Predictions of a model fitted to DFT for possibly hypothetical materials (not simulated directly).

We ran ML-HSE06 on a praseodymium-for-germanium substitution in monoclinic Ge2SeTe (Pm) (remark: further charges may be stable; 4f levels left out) and found that its transition level above valence band (+1/0) is 0.23 eV. We ran ML-HSE06 on substitutional P on the S site (PS) in HgAl2S4 (P-42c) (remark: further charges may be stable) and found that its transition level above valence band (+1/0) is 0.98 eV.